CaBe4CN2 [R-3m], neutral N vacancy, N-rich by ML-DFT (r2SCAN) => E_f 4.98 eV
Mg5Co2O8 [Immm], neutral Mg vacancy, Mg-rich by ML-DFT (r2SCAN) => E_f 7.30 eV
Ni₂CuGaIn₂ [C2/m, #12], neutral Cu vacancy, Cu-rich by ML-DFT (r2SCAN) => E_f 0.62 eV
Ta₂V₃Ir [P6₃/mmc, #194], neutral Ta vacancy, Ta-rich by ML-DFT (r2SCAN) => E_f 4.22 eV
La₂CoSb₃ [P-1, #2], neutral La vacancy, La-rich by ML-DFT (r2SCAN) => E_f 4.42 eV
Li₄Zr₃Se₈ [P4₁32, #213], neutral Se vacancy, Se-rich by ML-DFT (r2SCAN) => E_f 3.56 eV
Fe₃Ni₂Pt [Cmmm, #65], neutral Fe vacancy, Fe-rich by ML-DFT (r2SCAN) => E_f 1.57 eV
Sm2BiTe [R-3m], neutral Te vacancy, Te-rich by ML-DFT (r2SCAN) => E_f 4.28 eV
CuZnGaS₃ [I2₁2₁2₁, #24], neutral S vacancy, S-rich by ML-DFT (r2SCAN) => E_f 3.02 eV
lithium orthoniobate [P2/c, #13], neutral Li vacancy, Li-rich by ML-DFT (r2SCAN) => E_f 5.37 eV
Sr₃Al₃Zn₂ [Cmcm, #63], neutral Zn vacancy, Zn-rich by ML-DFT-PBEsol => E_f 1.10 eV
Gd₇Sc₈VO₁₆ [R-3m, #166], neutral O vacancy, O-rich by ML-DFT (r2SCAN) => E_f 6.56 eV
Sr₃Sc(AlO₃)₃ [R-3, #148], neutral Al vacancy, Al-rich by ML-DFT (r2SCAN) => E_f 11.59 eV
Mg₆Rh [Cmcm, #63], neutral Mg vacancy, Mg-rich by ML-DFT (r2SCAN) => E_f 0.97 eV
MgZn2-type YRu₂, neutral Ru vacancy, Ru-rich by ML-DFT (r2SCAN) => E_f 1.69 eV
Hf₃SiSe [Cmcm, #63], neutral Se vacancy, Se-rich by ML-DFT (r2SCAN) => E_f 3.86 eV
RhIrAl₄ [C2/m, #12], neutral Rh vacancy, Rh-rich by ML-DFT (r2SCAN) => E_f 2.94 eV
ScZn₃SiTe₃Se₃ [Cm, #8], neutral Se vacancy, Se-rich by ML-DFT (r2SCAN) => E_f 3.04 eV
Sc6CoGa2 [P-62m], neutral Ga vacancy, Ga-rich by ML-DFT (r2SCAN) => E_f 2.53 eV
Sc₄HfSiO₄(AsO₄)₄ [I4₁/a, #88], neutral O vacancy, O-rich by ML-DFT (r2SCAN) => E_f 2.32 eV
La2Ho6Te3C4O [P21/m], neutral C vacancy, C-rich by ML-DFT (r2SCAN) => E_f 1.12 eV
V₈ON₃ [C2/m, #12], neutral N vacancy, N-rich by ML-DFT (r2SCAN) => E_f 2.99 eV
Nb₄SiSe₈ [R3m, #160], neutral Se vacancy, Se-rich by ML-r2SCAN+rVV10 => E_f 2.97 eV
CrTa4S8 [P63/mmc], neutral Cr vacancy, Cr-rich by ML-DFT (r2SCAN) => E_f 1.91 eV
FrFeSe2 [C2/c], neutral Fe vacancy, Fe-rich by ML-r2SCAN+rVV10 => E_f 2.61 eV
InCa2MgRh [P4/mmm], neutral Mg vacancy, Mg-rich by ML-DFT (r2SCAN) => E_f 1.64 eV
ZnNi₂O₃(O₂) [C2/m, #12], neutral Zn vacancy, Zn-rich by ML-r2SCAN+U => E_f 4.33 eV
Cs₂TiGe₃O₉ [P6₃/m, #176], neutral O vacancy, O-rich by ML-DFT (r2SCAN) => E_f 3.29 eV
silver hexaselenohypodiphosphate [P2₁2₁2₁, #19], neutral Ag vacancy, Ag-rich by ML-r2SCAN+rVV10 => E_f 0.44 eV
YBO₂Se [Cmc2₁, #36], neutral Y vacancy, Y-rich by ML-DFT (r2SCAN) => E_f 9.89 eV
Ag₂GaBSe₄ [I-4, #82], neutral Ag vacancy, Ag-rich by ML-DFT (r2SCAN) => E_f 0.41 eV
MgMn5Ti(PO4)6 [P1], neutral Ti vacancy, Ti-rich by ML-r2SCAN+U => E_f 11.39 eV